hexagonal In4Se3S3 in P6_1, no. 169; ML-r2SCAN+rVV10; κ_L (avg., isotopically pure, 300 K, r2SCAN-BTE) 1.4 W m⁻¹ K⁻¹
rhombohedral CsS in R3m, no. 160, temp. 300 K; ML-r2SCAN+rVV10; lattice contribution to thermal conductivity in the isotopically pure limit 0.8 W m⁻¹ K⁻¹
monoclinic Na4InSbO6 in C2, no. 5; ML-r²SCAN; κ_L (avg., isotopically pure, 300 K, r2SCAN-BTE) 5 W m⁻¹ K⁻¹
SnNb4O12 in C2, at 300 K; ML-r²SCAN; lattice contribution to thermal conductivity in the isotopically pure limit 2.8 W m⁻¹ K⁻¹
rhombohedral CdZnSe2 in R3m, no. 160, temp. 300 K; ML-r2SCAN+rVV10; lattice contribution to thermal conductivity in the isotopically pure limit 6 W m⁻¹ K⁻¹
monoclinic Zr4TaSn10AsO27 in P2_1, no. 4, temperature: 300; ML-r²SCAN; κ_L (avg., isotopically pure, 300 K, r2SCAN-BTE) 2.3 W m⁻¹ K⁻¹
hexagonal Y3AlVS7 in P6_3, no. 173, temp. 300 K; ML-r²SCAN; lattice contribution to thermal conductivity in the isotopically pure limit 2.2 W m⁻¹ K⁻¹
hexagonal KMn4SbO7 in P6_3mc, no. 186; ML-r²SCAN; κ_L (avg., isotopically pure, 300 K, r2SCAN-BTE) 2.7 W m⁻¹ K⁻¹